Surrogate-model predictions for materials that may not exist:

monoclinic Zn<sub>3</sub>Sb<sub>2</sub>P<sub>4</sub> (space group P2<sub>1</sub>/c), point defect V<sub>Zn</sub>; ML-r2SCAN+rVV10 with HSE06 band edges (remark: further charges may be stable); trap level E<sub>t</sub> − E<sub>v</sub> (+/0) 0.10 eV
Ca8As2S5 (space group C2/m), S on As's site; ML-r2SCAN with HSE06 band edges (remark: further charges may be stable); trap level E<sub>t</sub> − E<sub>v</sub> (+/0) 1.56 eV
B1 CdO, point defect Cd<sub>i</sub>; ML-r2SCAN with HSE06 band edges (remark: further charges may be stable); trap level E<sub>t</sub> − E<sub>v</sub> (+/0) 0.87 eV
hexagonal MoS<sub>2</sub> (space group P6<sub>3</sub>/mmc), point defect Ni<sub>Mo</sub>; ML-r2SCAN+rVV10 with HSE06 band edges (remark: further charges may be stable); trap level E<sub>t</sub> − E<sub>v</sub> (+/0) 0.08 eV
monoclinic Mg<sub>2</sub>CdSe<sub>3</sub> (space group Cc), point defect Pt<sub>Mg</sub>; ML-DD-RSH-CAM (remark: further charges may be stable); trap level E<sub>t</sub> − E<sub>v</sub> (+/0) 1.44 eV
BaTaF7 (space group Pa-3), V on Ta's site; ML-HSE06 (remark: further charges may be stable); trap level E<sub>t</sub> − E<sub>v</sub> (+/0) 1.44 eV
monoclinic ordered CuInTe<sub>1.5</sub>S<sub>0.5</sub> (space group C2), point defect Sn<sub>In</sub>; ML-DD-RSH-CAM (remark: further charges may be stable); trap level E<sub>t</sub> − E<sub>v</sub> (+/0) 0.95 eV
ScAlO3 (space group R-3), O vacancy; ML-HSE06 (remark: further charges may be stable); trap level E<sub>t</sub> − E<sub>v</sub> (+/0) 4.14 eV
orthorhombic ordered Mg<sub>0.25</sub>Cd<sub>0.75</sub>Te (space group Amm2), vanadium substitutional on Mg; ML-r2SCAN+rVV10 with HSE06 band edges (remark: further charges may be stable); trap level E<sub>t</sub> − E<sub>v</sub> (+/0) 0.89 eV
monoclinic ordered BeSiAs<sub>1.5</sub>P<sub>0.5</sub> (space group C2), point defect Nb<sub>Si</sub>; ML-r2SCAN with HSE06 band edges (remark: further charges may be stable); trap level E<sub>t</sub> − E<sub>v</sub> (+/0) 0.44 eV
monoclinic NaNO (space group P2<sub>1</sub>/c), point defect F<sub>O</sub>; ML-r2SCAN with HSE06 band edges (remark: further charges may be stable); trap level E<sub>t</sub> − E<sub>v</sub> (+/0) 1.37 eV
monoclinic CaPd<sub>2</sub>S<sub>4</sub> (space group P2<sub>1</sub>/m), point defect Na<sub>S</sub>; ML-HSE06 (remark: further charges may be stable); trap level E<sub>t</sub> − E<sub>v</sub> (+/0) 0.55 eV
orthorhombic Sr<sub>3</sub>MoN<sub>4</sub> (space group Pmn2<sub>1</sub>), point defect Mo<sub>Sr</sub>; ML-r2SCAN with HSE06 band edges (remark: further charges may be stable); trap level E<sub>t</sub> − E<sub>v</sub> (+/0) 2.67 eV
Y3GaO6 (space group Cmc21), Y on Ga's site; ML-r2SCAN with HSE06 band edges (remark: further charges may be stable); trap level E<sub>t</sub> − E<sub>v</sub> (+/0) 0.78 eV
orthorhombic NdCuSe<sub>2</sub> (space group Pnma), vanadium substitutional on Nd; ML-HSE06 (remark: further charges may be stable; 4f levels left out); trap level E<sub>t</sub> − E<sub>v</sub> (+/0) 0.01 eV
tetragonal PtSe (space group P4<sub>2</sub>/m), point defect Pt<sub>i</sub>; ML-HSE06 (remark: further charges may be stable); trap level E<sub>t</sub> − E<sub>v</sub> (+/0) 0.84 eV